# Predictions of a model fitted to DFT for known or invented materials

Task: estimate the ML-r²SCAN result for NiY₂O₄ (nickel yttrium oxide) in P321, trigonal.
Answer: electronic dielectric constant 4.51

Q: What does ML-HSE give for BaSr₂Si₂O₇ in C2/c, monoclinic?
A: The electronic dielectric constant is 2.83.

Q: What does ML-r2SCAN0 give for CaBi2O6 in P-31m?
A: The electronic dielectric constant is 3.81.

Task: estimate the ML-r2SCANh result for SrGa₂GeS₆ in P1, triclinic.
Answer: electronic dielectric constant 5.03

Task: estimate the ML-r²SCAN result for Sc₄Cd₅Se₅S₆ in Pm, monoclinic.
Answer: r2SCAN electronic dielectric constant 6.83

Q: What does ML-r2SCAN and r2SCAN+rVV10 give for Sr₂ScAlSe₅ (strontium scandium aluminum selenide) in Cmc2₁, orthorhombic?
A: The electronic dielectric constant is 5.91.

Q: What does ML-r²SCAN give for Ca₂In₂O₅ (calcium indium oxide) in R3m, rhombohedral?
A: The electronic dielectric constant is 3.84.

Q: What does ML-r²SCAN give for Sn3GeTe4 in Pm?
A: The r2SCAN electronic dielectric constant is 24.0.

Task: estimate the ML-r²SCAN result for LuAl₃O₆ (lutetium aluminum oxide) in P2₁2₁2₁, orthorhombic.
Answer: r2SCAN electronic dielectric constant 3.42

Task: estimate the ML-HSE result for BaCaMgSbP in Cmc2₁, orthorhombic.
Answer: electronic dielectric constant 8.1

Q: What does ML-HSE give for NaZnCo₄H₆S₂O₁₇ in P-42m, tetragonal?
A: The electronic dielectric constant is 2.89.

Task: estimate the ML-HSE result for BaLaIrH6Te in P2/m.
Answer: electronic dielectric constant 5.81